All results below come from a machine-learned surrogate that estimates what the named method would give; none is a calculation or measurement. Some random noise has been added.

For a system consisting of Ru occupying one In site in the first coordination shell of S substituting for O in bixbyite In2O3, the ML-HSE06 binding energy (separated minus paired, all defects neutral) is about 0.64 eV.
For the nearest-neighbour pair of a single Al interstitial and an extra Nb atom between lattice sites in zinc-blende BAs, ML-HSE06 gives the defect-pair binding energy (all species neutral, positive for attraction) as 0.9 eV.
For reference, the ML-r2SCAN relaxed adhesion energy (work per area to split the interface, minimized over which surface keeps the impurity) for the Ag(111)-on-B-ended TaB2(0001) (aluminium diboride structure) interface carrying a sheet density of 3.5e14 Cl atoms per cm² (remark: not checked against measurements) is about 0.61 J/m2.
In the ML-HSE06 description of a complex of Ga substituting for Ge and Sb occupying one O site at nearest-neighbour separation in quartz-type GeO2, the defect-pair binding energy (all species neutral, positive for attraction) is 2.6 eV.
